Throughout this document, values are a machine-learned model's estimates of what the named functional would produce, not calculations or measurements. Some random noise has been added.

Here the binding energy (energy released on pairing) for neutral pair from neutral constituents for a rhenium–scandium defect pair ($\mathrm{Re_{Si}}$–$\mathrm{Sc_{Ge}}$) in zinc blende Si$_{0.5}$Ge$_{0.5}$ (chemically ordered alloy) is given by surrogate HSE as 2.1 eV.
Q: What is the surrogate HSE pairing energy (neutral defects, isolated defects minus complex) for Bi on Si's site next to N on Si's site in diamond cubic Si (Fd-3m)? A: 1.71 eV.
The surrogate r²SCAN prediction for the film-substrate work of separation (including relaxation, with the impurity remaining on the surface where it is more stable) of ThO$_2$(110) (fluorite structure) coated with Ga(010), with 5.4 atoms of Mn per square nanometre at the boundary (remark: not checked against measurements) is 0.32 J/m².
Evaluating the complex binding energy (positive if bound) for neutral pair from neutral constituents for a nearest-neighbor Sb<sub>Ge</sub>–Y<sub>Ge</sub> pair in Ge with surrogate HSE gives 1.48 eV.
For the E_bind (neutral defects, > 0 is attractive) for Bi on Hf's site next to interstitial Co in HfO2 (Pca21), the surrogate HSE value is about 1.49 eV.
The predicted relaxed separation energy per unit area for Ag(001) on HfGeO$_4$(001) (scheelite structure) with a sheet density of 4.3e14 S atoms per cm² between them (remark: this method failed a lab check: a work of adhesion's change between two substrates), using surrogate r2SCAN+rVV10, is about 0.3 J/m².
